# A fitted model's guesses for known or invented materials (not calculations)

Task: estimate the ML-r²SCAN+rVV10 result for Cd5TeSe4 (space group I-4m2).
Answer: formation enthalpy -0.68 eV/atom

Task: estimate the ML-DFT-r2SCAN result for alpha-NdB3O6.
Answer: ε_∞ (r2SCAN) 3.12

Task: estimate the ML-DFT-HSE06 result for a (0001) slab of ThTe2 (space group P-3m1, No. 164) (from the bulk band edges).
Answer: ionization energy 6.14 eV

Q: What does ML-r²SCAN+rVV10 give for a (123) slab of Ni3InBi2 (space group Ibam, No. 72)?
A: The surface formation energy is 0.86 J m⁻².

Q: What does ML-HSE06+SOC give for Al0.1875Ga0.8125As/GaAs0.375P0.625, coherently strained to (001)-oriented GaAs (remark: this method failed a lab check)?
A: The E_c(GaAs0.375P0.625) - E_c(Al0.1875Ga0.8125As) is 0.09 eV.

Q: What does ML-HSE06+SOC give for Zn0.6875Mg0.3125Se/Ge on Ge(001) (remark: this method failed a lab check)?
A: The E_c(Ge) - E_c(Zn0.6875Mg0.3125Se) is -0.12 eV.

Task: estimate the ML-DFT-r2SCAN result for BaY on amorphous HfO2 (remark: a learned potential made the glass).
Answer: work of separation W_sep without relaxation 2.69 J m⁻²

Q: What does ML-r²SCAN+rVV10 give for the Hf (0001)–MgCO3 (10−14) interface (remark: this method failed a lab check)?
A: The separation work is 1.15 J m⁻².

Task: estimate the ML-DFT-r2SCAN result for the (1-12) surface of ZnInGaSeS3 (space group P1).
Answer: ionization energy 6.23 eV

Q: What does an ML model of a dielectric-dependent hybrid+SOC give for β-Al0.75In0.5Ga0.75O3/β-Al1.5Ga0.5O3, coherently strained to (010)-oriented β-Al0.25Ga1.75O3 (remark: this method failed a lab check)?
A: The E_c(β-Al1.5Ga0.5O3) - E_c(β-Al0.75In0.5Ga0.75O3) is 1.59 eV.

Q: What does ML-DFT-r2SCAN give for a (132) slab of TiW5 (space group Cmmm, No. 65)?
A: The surface formation energy is 3.42 J m⁻².

Q: What does ML-r²SCAN+rVV10 give for ordered Mg0.5Zn0.5Te (space group Pmc21, No. 26)?
A: The effective mass of holes is 0.80 m0.

Task: estimate the ML-DFT-HSE06 result for C vacancy in CrH2C4PO4 (space group Cmce) (remark: further charges may be stable).
Answer: charge-state transition level (0/-) referenced to the VBM 2.31 eV

Task: estimate the ML-HSE06+SOC result for Al0.5625Ga0.4375As/In0.4375Ga0.5625P0.4375Sb0.5625, coherently strained to (001)-oriented GaAs (remark: this method failed a lab check).
Answer: E_v(Al0.5625Ga0.4375As) - E_v(In0.4375Ga0.5625P0.4375Sb0.5625) -1.04 eV

Q: What does ML-r²SCAN+rVV10 give for the Ge2Sb2Te5 (0001)/Bi2Te2Se (0001) interface (remark: this method failed a lab check)?
A: The ideal work of separation (W_sep) is 0.31 J m⁻².

Q: What does ML-r²SCAN with HSE06 band edges give for Ni2In on Ga2AsP(001) (remark: this method failed a lab check)?
A: The φ_Bn is 1.13 eV.